Machine-learning estimates, not calculations

* 4H-SiC, B-on-C substitution as a nearest neighbour of one Mg atom in place of a host Si atom: ML-predicted HSE06 (remark: shallow levels aren't counted) -2/-3 ionization level above the VBM 2.98 eV
* 2H-AlN, C_i interstitial paired with a Ni_i interstitial: ML-estimated HSE06 (remark: shallow levels aren't counted) thermodynamic charge transition level (0/-1) from the valence band 3.63 eV
* hafnon (HfSiO4), La_Hf-Ta_Si pair: ML-predicted HSE06 (remark: shallow levels aren't counted) 0/-1 thermodynamic level (from VBM) 5.75 eV
* monoclinic ZrO2, Si occupying one Zr site and substitutional As on the Zr site side by side: ML-HSE06 (remark: shallow levels aren't counted) position of the +2/+1 level above the VBM 0.63 eV
* alpha-GaN, Li_i defect next to the F_N substitutional defect: ML-HSE06 (remark: shallow levels aren't counted) ε(+3/+1) − E_V 1.96 eV
* monoclinic HfO2, Ta_Hf substitution next to an extra, interstitial Cu atom: ML-estimated HSE06 (remark: shallow levels aren't counted) transition level for +2/+1 relative to the VBM 4.17 eV
* silicon, substitutional Pd on the Si site and a single Ge atom replacing Si side by side: ML-predicted HSE06 (remark: shallow levels aren't counted) 0/-1 charge-state transition energy above the VBM 0.94 eV
* α-Al2O3, P_Al-Zn_Al complex: ML-HSE06 (remark: shallow levels aren't counted) +2/+1 level, VBM-referenced 0.19 eV
* 2H-MoS2 in P63/mmc, interstitial Cu paired with a single Br atom replacing S at nearest-neighbour distance: ML-estimated HSE06 (remark: shallow levels aren't counted) +2/+1 level relative to the VBM 0.75 eV
* wurtzite ZnO, V_Zn-Cr_i pair: estimated HSE06 (remark: shallow levels aren't counted) ε(+2/+1) above the valence band maximum 0.34 eV
* crystalline InGaZnO4, with Ga and Zn ordered in rows, Hf_Zn-V_Zn pair: estimated HSE06 (remark: shallow levels aren't counted) energy of the +2/+1 transition above the valence band top 0.48 eV
* zinc-blende GaAs in F-43m, nearest-neighbour pair of the Cu-on-Ga substitution and a single Fe interstitial: ML-estimated HSE06 (remark: shallow levels aren't counted) transition level for 0/-1 relative to the VBM 0.36 eV
* tetragonal SrTiO3 in I4/mcm, one Sb atom in place of a host Sr atom and Be substituting for Sr on neighbouring sites: ML-predicted HSE06 (remark: shallow levels aren't counted) +3/+1 thermodynamic level (from VBM) 1.88 eV
* Hf0.5Zr0.5O2 in hafnia's polar orthorhombic form, with Hf and Zr in alternate (001) planes, As on Hf's site next to N on O's site: surrogate HSE06 (remark: shallow levels aren't counted) -2/-4 thermodynamic level (from VBM) 5.05 eV
* beta-Ga2O3, single Hf atom replacing Ga and one P atom in place of a host O atom side by side: ML-HSE06 (remark: shallow levels aren't counted) transition level above valence band (+6/+4) 1.15 eV